Estimates for ideal, clean interfaces

cubic NiAl(110) on cubic Sr₃SnO(100) by surrogate r2SCAN+rVV10 => work of separation per unit area 1.61 J/m^2